Surrogate-model predictions

According to ML-predicted HSE, a nearest-neighbor N_O–F_i pair in cubic yttrium oxide (space group Ia-3) (remark: shallow levels aren't counted) has a triple donor level (+3/+2) below Ec of 4.19 eV.
According to surrogate r²SCAN, As migration by the vacancy mechanism in Y3Al5O12 (space group Ia-3d) (garnet, on O's site, paired with a vacancy of O, charge -1) has a migration barrier of 3.71 eV.
According to ML-estimated HSE, a nearest-neighbor P_Ge–Ge_i pair in diamond-cubic germanium has a pairing energy (> 0 is attractive) for P_Ge^+1 + Ge_i^0 + e⁻ -> (P_Ge–Ge_i)^0 of 0.8 eV.
At the ML-estimated HSE level, a nearest-neighbor Fe_Ga–Cl_i pair in hexagonal gallium nitride shows a pairing energy (> 0 is attractive) for Fe_Ga^0 + Cl_i^+1 -> (Fe_Ga–Cl_i)^+1 of 0.38 eV.
According to ML-estimated HSE, a nearest-neighbor Mo_Ga–F_i pair in beta-gallium oxide has a pairing energy (> 0 is attractive) for Mo_Ga^+2 + F_i^-1 -> (Mo_Ga–F_i)^+1 of 1.13 eV.
According to ML-predicted HSE, As on N's site next to interstitial Cr in wurtzite AlN (space group P63mc) has a pairing energy (> 0 is attractive) for As_N^0 + Cr_i^0 -> (As_N–Cr_i)^0 of 0.54 eV.
According to ML-estimated r²SCAN, Zr interstitial migration in carbon (space group Fd-3m) (diamond-cubic, singly positive) has a migration barrier of 2.45 eV.
At the ML-HSE level, a nearest-neighbor F_i–N_i pair in ferroelectric orthorhombic hafnium oxide (remark: shallow levels aren't counted) shows a triple donor level (+3/+2) above Ev of 0.87 eV.
According to ML-estimated HSE, interstitial F next to interstitial K in α-quartz SiO2 (space group P3221) (remark: shallow levels aren't counted) has a transition level (0/-2) below Ec of 0.37 eV.
According to ML-HSE, Ge on Ce's site next to interstitial K in ceria (CeO2) (space group Fm-3m) (remark: shallow levels aren't counted) has a double donor level (+2/+1) above Ev of 0.53 eV.
According to surrogate r²SCAN, Ca migration by the interstitial mechanism in YF3 (space group Pnma) (orthorhombic, charge +2) has a migration barrier of 1.78 eV.
At the surrogate HSE level, a nearest-neighbor Cu_i–O_i pair in HZO (space group Pc) (ordered alloy structure) shows a pairing energy (> 0 is attractive) for neutral pair from neutral constituents of 3.75 eV.